Surrogate-model predictions

baddeleyite-type HfO2, N_i interstitial paired with a Ni_i interstitial by surrogate HSE06 (remark: shallow levels aren't counted) -> distance of the 0/-1 level below the conduction band 2.33 eV
diamond cubic Si (space group Fd-3m), Fe_i-O_i complex by ML-predicted HSE06 (remark: shallow levels aren't counted) -> +1/0 level below the conduction band minimum 0.39 eV
hexagonal La2O3, complex of Hf substituting for La and the Ga-on-La substitution at nearest-neighbour separation by ML-HSE06 (remark: shallow levels aren't counted) -> distance of the +2/+1 level below the conduction band 4.97 eV
wurtzite BeO (space group P63mc), complex of C replacing an O atom and an Y_Be substitution by surrogate HSE06 (remark: shallow levels aren't counted) -> energy of the +3/+2 transition below the conduction band bottom 7.65 eV
bulk 2H-MoS2, Na_Mo-Si_Mo complex by ML-HSE06 (remark: shallow levels aren't counted) -> transition level below conduction band (-2/-3) 0.37 eV
4H-carborundum, pair made of carbon-site chlorine and interstitial vanadium by surrogate DFT-HSE06 (remark: shallow levels aren't counted) -> (2+/+) level's depth below the conduction band minimum 1.06 eV
2H-WS2 (space group P63/mmc), complex of the Sr-on-W substitution and a vacant S site at nearest-neighbour separation by ML-estimated HSE06 (remark: shallow levels aren't counted) -> transition level below conduction band (0/-1) 0.81 eV
wurtzite AlN (space group P63mc), Fe on Al's site next to Hf on Al's site by surrogate HSE06 (remark: shallow levels aren't counted) -> 0/-1 level below the conduction band minimum 0.49 eV